Estimates from a network trained on simulations.

We ran ML-r2SCAN+U on Ra2MnB6O12 in R-3 and found that its vibrational free energy at 1000 K is -147 meV per atom.